crystal & symmetry & theory & absorption of a small sphere in water (700 to 1350 nm) [μm²/μm³] \\
\hline
La$_{14}$YHf & No. 123 & ML-DFT (r2SCAN) & 3.34 \\
YAs$_3$Ga$_3$ & No. 11 & ML-DFT (r2SCAN) & 3.66 \\
Cu$_{14}$AlSi & No. 38 & ML-DFT (r2SCAN) & 2.30 \\
SnZnTi$_3$ & No. 11 & ML-DFT (r2SCAN) & 4.41 \\
Y$_5$Al$_5$Ir$_3$Pt$_2$Au$_2$ & No. 8 & ML-DFT (r2SCAN) & 5.84 \\
CaGdNi$_2$ & No. 123 & ML-DFT (r2SCAN) & 6.28 \\
Ba$_2$CaPb$_2$Sn$_4$ & No. 12 & ML-r2SCAN+rVV10 & 4.71 \\
MgZr$_2$Co$_2$ & No. 71 & ML-DFT (r2SCAN) & 4.29 \\
Ba$_2$CuAl$_3$ & No. 26 & ML-DFT (r2SCAN) & 6.29 \\
Zr$_3$Sc$_4$FeCuRh$_9$ & No. 8 & ML-DFT (r2SCAN) & 4.63 \\
La$_4$Sc$_3$Zn$_5$In$_{21}$ & No. 123 & ML-DFT (r2SCAN) & 3.27 \\
Pu$_7$O$_{12}$ & No. 148 & ML-DFT (r2SCAN) & 3.86 \\
ZrMn$_2$Bi$_2$ & No. 139 & ML-DFT (r2SCAN) & 4.58 \\
Y$_4$SeLi$_2$ & No. 166 & ML-r2SCAN+rVV10 & 8.08 \\
Ca$_4$Pt$_2$Zn$_3$ & No. 12 & ML-DFT (r2SCAN) & 5.52 \\
Pt$_2$AuIn & No. 123 & ML-DFT (r2SCAN) & 3.63 \\
Sc$_2$AlSi$_2$ & No. 2 & ML-DFT (r2SCAN) & 4.76 \\
Ba$_2$SnBi$_4$ & No. 139 & ML-r2SCAN+rVV10 & 3.19 \\
Zr$_5$Al$_3$ & No. 65 & ML-DFT (r2SCAN) & 4.69 \\
Ca12GaCu3Pd3 & Im-3 & ML-DFT (r2SCAN) & 6.19 \\
ScTiCoIr & No. 1 & ML-DFT (r2SCAN) & 4.51 \\
Sr$_3$Ag$_4$Si$_4$ & No. 71 & ML-DFT (r2SCAN) & 9.7 \\
PdZn$_8$Au$_3$ & No. 10 & ML-DFT (r2SCAN) & 2.48 \\
Zr2Ti3Co4Sb3Pt15 & R3m & ML-DFT (r2SCAN) & 3.55 \\
PdMg$_6$In$_6$ & No. 71 & ML-DFT (r2SCAN) & 2.24 \\
YAu$_3$Pd$_3$ & No. 11 & ML-DFT (r2SCAN) & 5.49 \\
Ni$_5$Ir$_5$C$_6$N$_6$ & No. 146 & ML-DFT (r2SCAN) & 5.23 \\
Ca$_7$As$_2$Te$_2$ & No. 44 & ML-DFT (r2SCAN) & 6.50 \\
TbGeMo9 & I41/a & ML-DFT (r2SCAN) & 3.24 \\
BaRhGa & No. 12 & ML-DFT (r2SCAN) & 7.03 \\
MgCr$_5$Zn$_4$ & No. 123 & ML-DFT (r2SCAN) & 4.57 \\
GaTi$_5$S$_8$ & No. 12 & ML-DFT (r2SCAN) & 10.5 \\